* SnW on amorphous ZrO2: ML-r2SCAN (remark: a learned potential made the glass) unrelaxed work of adhesion 0.45 J/m²
* non-crystalline Al–Se (16 at.% Al and 84 at.% Se): ML-r2SCAN+D3 (remark: a learned potential made the glass) predicted energy gap excluding band tails 1.46 eV
* Ra3Mo5O15 (P4/mbm), neutral Ra vacancy, Ra-rich: ML-r2SCAN defect formation enthalpy ΔHf 5.11 eV
* Pt3Sn (111)/K2NiF4-type Sr2TiO4 (001) interface: ML-r2SCAN+rVV10 with HSE06 band edges electron barrier height 1.11 eV
* Hf2V2Co2SnO11 (Ima2): ML-r2SCAN+U electron band mass 6.5 m₀
* Ga0.6875In0.3125Sb/ZnTe0.5625S0.4375 interface grown on InAs(110): ML-HSE06+SOC (remark: this method failed a lab check) valence band offset Ev(first layer) − Ev(second layer) 1.06 eV
* non-crystalline Si-Al-Ti-O-N (cation ratio Si:Al:Ti = 66:28:6, N/(N+O) = 0.09): ML-r2SCAN (remark: a learned potential made the glass) formation energy E_f -2.77 eV per atom
* Cr3Ni2PdSe12 (No. 85): ML-r2SCAN+rVV10 unscreened plasma frequency 1.65 eV
* crystalline TiWN2 on amorphous HfO2 with 4.5 O/nm² between them: ML-r2SCAN (remark: a learned potential made the glass; this method failed a lab check) metal gate effective work function 4.89 eV
* Sc2PbS (No. 166): ML-r2SCAN elastic shear modulus 37.5 GPa
* Zr2Cu2As3 (0001) surface (No. 194): ML-r2SCAN+D4 E_surf 0.71 J/m²
* BeZrO3 (No. 221): ML-r2SCANh (remark: without LO-TO splitting) highest Γ-point phonon frequency 678 1/cm
* W (P63/mmc), dilute La solute: ML-r2SCAN impurity solution energy relative to its pure element 5.47 eV
* In2Sn2O5 (P21/c): ML-r2SCAN+rVV10 bulk modulus B 59 GPa
* RbAu(SO4)2 (No. 15): ML-r2SCAN static k value 5.77
* MgPd (110)/TaO2 (100): ML-r2SCAN+rVV10 (remark: this method failed a lab check) interfacial work of separation 1.44 J/m²